These calculated values have been blurred a little, so none is exact.

If you need the p-type Schottky barrier for TiSi2 on 3C-SiC(001) (remark: this method failed its lab check), approximate r2SCAN with HSE06 band edges gives about 2.12 eV.
Q: What is the approximate r²SCAN relative energy (substituting for In in atomic layer 3 of InP, vs. main interface site) for Be in place of Ga or In at the interface of In0.5Ga0.5As on InP(001) (1.43×10¹⁴ per cm²)? A: about 0.15 eV.
The entry for the Al–Bi complex (Al_Si–Bi_Si) in Si records the approximate HSE06 association energy (Fermi level at the valence band maximum, isolated defects minus complex) as about 0.55 eV.
With the approximate r²SCAN functional, the unrelaxed work of separation for largely disordered Ti3Cd in contact with ZrO2, with 7 O/nm² at the interface (remark: a learned potential made the glass) works out to about 3.6 J m⁻².
We report the approximate HSE06 association energy ((F_O–V_Ti)^-3 from F_O^+1 + V_Ti^-4, isolated defects minus complex) for the F–vacancy complex (F_O–V_Ti) in tetragonal SrTiO3 (remark: sensitive to the host's soft mode; the perfect host can distort, which the reference lacks; F_O–v_Ti can rearrange into a lower defect; v_Ti can rearrange into a lower defect) as about 0.75 eV.
Entry for 1L-WTe2/1L-PtTeSe: approximate r2SCAN+rVV10 with HSE06 band edges conduction band offset (WTe2 relative to PtTeSe) = 0.77 eV.
Evaluating the segregation energy per point defect for a Σ27(552) grain boundary in Mo with S for its tight atom with approximate r2SCAN (VASP, on a learned potential's structure, coarse mesh) gives -2.35 eV.
Approximate r²SCAN predicts the ΔE_seg (Si0.25Ge0.75 bulk → interface) for the Ge/Si0.25Ge0.75(001) heterojunction with Br incorporated interstitially at the interface (2D concentration of 1.59×10¹⁴ atoms per cm²) (remark: the alloy is an ordered stand-in) to be -0.2 eV.
The approximate HSE06 value of the conduction band offset (GaAs relative to Ge) for the GaAs-on-Ge(110) heterojunction is 0.04 eV.
Approximate r²SCAN predicts the unrelaxed work of separation for largely disordered Sc in contact with HfO2, with 4.5 O/nm² at the interface (remark: a learned potential made the glass) to be 4.6 J m⁻².
Based on approximate HSE06, the association energy ((F_O–V_La)^+1 from F_O^+1 + V_La^0, isolated defects minus complex) for the F–vacancy complex (F_O–V_La) in rhombohedral LaAlO3 is estimated at 0.21 eV.
Turning to interstitial vanadium diffusion in β-Ga2O3 (C2/m, 3+ charge state, unpaired electrons: 2) (remark: In r2SCAN a form with the displaced host atom further from the guest, or the host further rearranged, lies up to 0.2 eV below the lowest compact form), the approximate r²SCAN ΔEm ([0 0 1] direction) amounts to about 0.6 eV.
Next is interstitial Ti diffusion in wurtzite BeO (P63mc, 4+ charge state) (remark: In r2SCAN another form that isn't compact lies up to 0.1 eV below the one that the barrier counts from), where approximate r²SCAN puts the migration energy barrier Em parallel to the (0 0 1) plane at about 2.22 eV.
Using approximate r2SCAN+rVV10 with HSE06 band edges, we find that the p-type Schottky barrier for tetragonal In(110) deposited on rhombohedral InSe(0001) (remark: this method failed a lab check: a barrier's change between two metals on one substrate) is about 0.7 eV.
Within approximate r²SCAN, the solute-vacancy binding energy (positive when binding is favorable) for migration of the In_Rh–V_Rh pair in Rh comes to 0.36 eV.
For the AlAs0.625P0.375/In0.1875Al0.8125P interface (substrate: AlAs(001)), the conduction band offset (In0.1875Al0.8125P relative to AlAs0.625P0.375) expected from approximate HSE06 with spin–orbit coupling is about -0.19 eV.
Turning to the S–Sc complex (S_O–Sc_Hf) in monoclinic HfO2 (remark: a level of S_O–Sc_Hf may be missing), the approximate HSE06 metastable (+3/+2) thermodynamic transition level below the conduction band edge amounts to 3.7 eV.
Next is the Y–H complex (Y_Al–H_i) in α-Al2O3, where approximate HSE06 puts the metastable (+1/0) thermodynamic transition level below the conduction band edge at about 1.18 eV.
